According to ML-DFT (r2SCAN), Tb3Si2O8I in Pnma has a CBM effective mass of 1.35 m_e.
According to ML-DFT (r2SCAN), TePt₈O₇F₁₂ in No. 15 has a G of 33.2 GPa.
According to ML-DFT (r2SCAN), the (100) face of Zr₄CoCuAs₂ in No. 6 has a WF of 4.03 eV.
According to ML-DFT (r2SCAN), the (001) face of Ti₂Os₄AlBi in No. 123 has a WF of 3.86 eV.
According to ML-r²SCAN with hybrid band edges, amorphous Al0.6Ti0.4O1.7 on monolayer MoSe2 (remark: a learned potential made the glass; this method failed a lab check) has a conduction-band offset ΔEc (Al₀.₆Ti₀.₄O₁.₇ minus MoSe₂) of 0.76 eV.
At the ML-DFT (r2SCAN) level, BaPuIrO₅ in No. 136 shows an E_form of -2.40 eV/atom.
According to ML-DFT (r2SCAN), the (010) face of BaPtO₃ in No. 12 has an ionization energy of 3.68 eV.
At the ML-r²SCAN+rVV10 level, In(O2)F4 in C2/m shows a CBM effective mass of 9.5 m_e.
At the ML-DFT (r2SCAN) level, Ba₂Sr₃Si₄ in No. 14 shows an E_form of -0.48 eV/atom.
At the ML-r²SCAN, quasi-harmonic to first order level, Tm₂Rh₅PtB in No. 123 shows a r²SCAN orientation-averaged coefficient of linear thermal expansion at 300 K of 8.9 10⁻⁶/K.
At the ML-DFT (r2SCAN) level, the (10-14) face of Mg₂ZrIr₃ in No. 164 shows a surface energy of 2.22 J/m2.
According to ML-DFT (r2SCAN), the (001) face of TbHoHf₂B₈ in No. 99 has a surface energy of 2.26 J/m2.
At the ML-r²SCAN with HSE06's shift level, amorphous Si78As22 oxide (remark: a learned potential made the glass; this method failed a lab check) shows an estimated optical band gap Eg from the Tauc plot of 6.00 eV.
At the ML-DFT (r2SCAN) level, La₂CuAsIn₆ in No. 99 shows a Drude plasma frequency of 3.61 eV.
According to ML-r²SCAN with HSE06 band edges, Cr on Hg's site in HgBe2O3 in Fdd2 (in the growth that favours it most) (remark: further charges may be stable) has a defect formation energy E^f for a mid-gap Fermi level of 1.07 eV.
According to ML-DFT (r2SCAN), KBa₂NpO₅ in No. 71 has an effective mass of holes of 14.5 m_e.
At the ML-hybrid DFT (HSE06) level, Sr₄TaBe₂TlO₉ in No. 14 shows an estimated bandgap of 3.92 eV.
At the ML-DFT (r2SCAN) level, cation-ordered wurtzite Zn₃WN₄ shows a static relative permittivity of 12.1.
According to ML-DFT (r2SCAN), amorphous Fe63P21Hf16 (remark: a learned potential made the glass; the modulus is about 15% above a fully relaxed glass's) has an elastic modulus of 143 GPa.
According to ML-r²SCAN+rVV10 with HSE06 band edges, single-layer PtSe₂ contacted by ZrSiS (remark: this method failed a lab check) has a Schottky barrier Φn of 0.83 eV.
At the ML-DFT (r2SCAN) level, (Ba,Sr)Ox-inserted amorphous SiO₂/HfO₂ (inserted cations: 75% Ba, 25% Sr) (remark: a learned potential made the glass; this method failed a lab check; the HfO2 is largely crystalline) shows a shift in threshold voltage of -1.325 V.
According to an ML model of a learned potential, amorphous 90.1SiO₂–9.9Ta₂O₅ (mol%) has a specific mass of 3.07 g/cm3.
According to ML-r²SCAN+rVV10 with HSE06 band edges, the R-3m NaRhO₂(0001)/Fd-3m Si(111) heterointerface has a valence band discontinuity ΔEv (positive if higher in NaRhO₂) of -0.82 eV.
At the ML-r²SCAN+rVV10 level, Ba₂InPbGe in No. 11 shows a Drude plasma frequency of 2.10 eV.
At the ML-r²SCAN+rVV10 level, single-layer phosphorene contacted by Al(110) shows an unrelaxed W_sep of 0.93 J/m2.
According to ML-r²SCAN with hybrid band edges, a film of a-Hf₀.₆Y₀.₄O₁.₈ on 4H-SiC (remark: a learned potential made the glass; this method failed a lab check) has a conduction-band offset ΔEc (Hf₀.₆Y₀.₄O₁.₈ minus 4H-SiC) of 0.59 eV.
At the ML-r²SCAN with HSE06 band edges level, F on Se's site in Cu2HgGeSeS3 in Cm (in the growth that favours it most) (remark: further charges may be stable) shows a defect formation energy E^f for a mid-gap Fermi level of 0.83 eV.
According to ML-r²SCAN and r²SCAN+rVV10, K₇RbAl₈Zn₂Hg₁₄Te₃₂ in No. 33 has a static relative permittivity of 13.8.
According to ML-DFT (r2SCAN), La₅Mo₂O₁₂ in No. 8 has an E_form of -3.25 eV/atom.
At the ML-hybrid DFT (HSE06) level, the (001) face of Cu₂BeGeS₄ in No. 121 (from the bulk band edges) shows an ionization energy of 5.01 eV.
According to ML-DFT (r2SCAN), Mg3Se2S in Immm has an E_form of -1.54 eV/atom.
According to an ML model of a dielectric-dependent hybrid + SOC, β-Al1.5Ga0.5O3/β-Al1.25Ga0.75O3 on β-In2O3(−201) (remark: this method failed a lab check) has a valence band discontinuity ΔEv (positive if higher in β-Al₁.₅Ga₀.₅O₃) of -0.06 eV.